At the ML-r2SCAN+rVV10 with HSE06 band edges level, the Bi(0001)/NaTaO<sub>3</sub>(010) interface shows a Schottky barrier to the conduction band of 1.12 eV.
At the ML-r2SCAN+rVV10 with HSE06 band edges level, CoAl(110) on WO3(010) (monoclinic tungsten trioxide structure) shows a Schottky barrier to the conduction band of -0.10 eV.
At the ML-HSE06 + spin-orbit coupling level, In0.75Ga0.25As0.1875P0.8125/In0.125Al0.6875Ga0.1875As on Cd0.625Mg0.375S(110) (remark: this method failed a lab check) shows a valence band lineup (In<sub>0.75</sub>Ga<sub>0.25</sub>As<sub>0.1875</sub>P<sub>0.8125</sub> measured from In<sub>0.125</sub>Al<sub>0.6875</sub>Ga<sub>0.1875</sub>As) of -0.03 eV.
At the ML-DFT-r2SCAN level, Tl3NpF8 (Pm-3m) shows an estimated bandgap of 0.76 eV.
According to ML-GW (G0W0 from r2SCAN), La<sub>16</sub>Cr<sub>15</sub>SbO<sub>48</sub> (R-3) has an estimated bandgap of 3.18 eV.
At the ML-r2SCAN+rVV10 level, the (210) surface of BaSb3 (Pm-3m) shows a surface formation energy of 0.45 J m-2.
At the ML-DFT-r2SCAN level, Hf2Si on AlGaN2(0001) shows a specific interface energy γ<sub>i</sub> of -0.63 J m-2.
According to ML-r2SCAN+U, GaCaAsO<sub>4</sub> (P3) has a hole effective mass m<sub>p</sub>* of 4.4 m0.
According to ML-r2SCAN+rVV10 with HSE06 band edges, single-layer ZrS<sub>3</sub> in contact with Al(110) (remark: this method failed a lab check) has a Schottky barrier to the conduction band of 0.09 eV.
At the ML-DFT-HSE06 level, CaSrYTaO<sub>6</sub> (Pc) shows an estimated bandgap of 5.74 eV.
At the ML-DFT-r2SCAN level, amorphous Si58Mg33Sc9 oxynitride with 30% N (remark: a learned potential made the glass) shows a formation energy of -2.38 eV atom⁻¹.
According to ML-r2SCAN with HSE06's shift, In<sub>0.52</sub>Zn<sub>0.31</sub>Ge<sub>0.17</sub> metallic glass (remark: a learned potential made the glass; this method failed a lab check) has an estimated Tauc gap energy E<sub>T</sub> of 0.83 eV.
At the ML-r2SCAN with HSE06 band edges level, a Pd dopant on a Ca site (Pd<sub>Ca</sub>) in Ca<sub>2</sub>Nd<sub>2</sub>Al<sub>3</sub>Bi<sub>3</sub>O<sub>14</sub> (P-4) (under the most favorable growth conditions for the defect) (remark: further charges may be stable) shows a formation energy for E<sub>F</sub> in the middle of the band gap of 1.53 eV.
According to ML-DFT-r2SCAN, the Ca-La-Mg compound CaLa<sub>2</sub>Mg<sub>3</sub> (P4/mmm) has an estimated bandgap of 0.00 eV.
According to ML-DFT-r2SCAN, AgBi(HfO<sub>3</sub>)<sub>2</sub> (C2/c) has a CBM effective mass of 1.28 m0.
According to ML-HSE06 + spin-orbit coupling, a Cd<sub>0.75</sub>Mg<sub>0.25</sub>S<sub>0.875</sub>Se<sub>0.125</sub>/Al<sub>0.0625</sub>Ga<sub>0.9375</sub>As<sub>0.75</sub>Sb<sub>0.25</sub> heterostructure grown on In<sub>0.25</sub>Al<sub>0.75</sub>As(001) (remark: this method failed a lab check) has a valence band lineup (Cd<sub>0.75</sub>Mg<sub>0.25</sub>S<sub>0.875</sub>Se<sub>0.125</sub> measured from Al<sub>0.0625</sub>Ga<sub>0.9375</sub>As<sub>0.75</sub>Sb<sub>0.25</sub>) of -1.76 eV.